Calculated results with some random noise added

approximate hybrid DFT (HSE06) gives a defect pair of an O-site vacancy and a Zr substitutional on Hf (V(O)–Zr(Hf)) in HfO2 (Pca21) a trap level Et − Ev (1−/2−) of 5.07 eV.